Estimates, from a fitted model

Columns: ML-estimated band-gap energy [electron-volts]; ML-estimated formation enthalpy [eV/atom]; ML-estimated high-frequency dielectric constant
Ba<sub>4</sub>FS<sub>8</sub>Sb<sub>3</sub> is 2.05 -1.58 5.9
HoNaSe2 is 3.11 -1.92 5.3
Ba<sub>0.27</sub>Eu<sub>0.73</sub>HfO<sub>3</sub> is 2.47 -3.71 4.41
ErNTe2O9 is 3.55 -1.53 3.57
VBi<sub>0.96</sub>Gd<sub>0.04</sub>Se<sub>2</sub>O<sub>8</sub> is 2.29 -1.42 5.1
CsRb4AsP4Se12 is 2.01 -0.71 4.75
Pr<sub>1.8</sub>Ho<sub>0.2</sub>SO<sub>2</sub> is 4.06 -3.59 4.84
AgIS<sub>3</sub> is 2.13 -0.08 5.8
Br<sub>2</sub>Cs<sub>2</sub>FNa is 6.64 -2.27 2.56
KEuSi0.95Ge0.05S4 is 1.74 -1.54 5.1
Ag<sub>4</sub>F<sub>13</sub>Fe<sub>3</sub>SeSr is 2.87 -2.12 2.71
NaMg4P3 [R-3m] is 1.98 -0.79 6.8
Ag<sub>2</sub>CdHfSe<sub>4</sub> is 1.56 -0.70 7.0
Mg4TeSe2S is 3.44 -1.42 4.39
Eu<sub>2</sub>MnOS<sub>6</sub>Sn<sub>2</sub> is 2.03 -1.43 5.2
K2Si3(SbS5)2 is 2.60 -0.83 5.3